| Formula | Method | Remark | Young's modulus E [GPa] |
|---|---|---|---|
| amorphous Zn72B15Si13 oxynitride with 17% N | ML-r²SCAN+rVV10 | a learned potential made the glass | 88 |
| amorphous Ga0.45Hf0.31Si0.24O0.71N0.71 | ML-r²SCAN+rVV10 | a learned potential made the glass | 143 |
| amorphous 31.3Nb2O5–50.7TeO2–17.9B2O3 (mol%) | ML-r²SCAN+rVV10 | a learned potential made the glass | 56 |
| amorphous 45.2GeO2–13Ta2O5–24.9ZrO2–16.9SiO2 (mol%) | ML-r²SCAN+rVV10 | a learned potential made the glass | 72 |
| amorphous Si82Sr18 oxynitride with 32% N | ML-r²SCAN+rVV10 | a learned potential made the glass | 99 |
| amorphous 83In2O3–5.7Nb2O5–11.3SiO2 (mol%) | ML-r²SCAN+rVV10 | a learned potential made the glass | 104 |
| amorphous Si0.5Al0.33B0.17O0.7N0.7 | ML-r²SCAN+rVV10 | a learned potential made the glass | 159 |
| amorphous Al0.71Hf0.29O1.156N0.326 | ML-r²SCAN+rVV10 | a learned potential made the glass | 167 |